Machine-learning estimates, not calculations

crystal  case  method  migration barrier [eV]
polar orthorhombic HfO2  Mn_i diffusion, +4 charge state  ML-estimated DFT (r2SCAN)  2.79